Surrogate-model predictions

| crystal | symmetry | system | functional | remark | result |
|---|---|---|---|---|---|
| zirconium dioxide (ZrO2) | P2_1/c | diffusion of interstitial Si, monoclinic, doubly positive | surrogate HSE06 | - | migration barrier 2.59 eV |
| wurtzite AlN | P63mc | Li on Al's site next to P on N's site | ML-estimated HSE06 | - | association energy for Li_Al (q = -1) + P_N (q = 0) -> (Li_Al–P_N) (q = -1) (energy released on pairing) 1.37 eV |
| alpha-Al2O3 | R-3c | Ge on Al's site next to interstitial C | ML-HSE06 | shallow levels aren't counted | (0/-) level relative to the valence band maximum 4.8 eV |
| 3C-SiC | F-43m | S on Si's site next to Se on C's site | ML-HSE06 | shallow levels aren't counted | (4+/2+) level relative to the valence band maximum 0.22 eV |